{"compound": "intermetallic Tc₂Cu₃", "space_group": "#166", "system": "(112̄0) facet", "method": "ML-DFT-PBEsol", "surface formation energy [J/m^2]": 2.24}
{"compound": "amorphous SiO₂/HfO₂ with a dipole layer of Ho oxide", "method": "ML-DFT (r2SCAN)", "remark": "a learned potential made the glass; this method failed a lab check; the HfO2 is largely crystalline", "gate threshold voltage shift [V]": -0.340}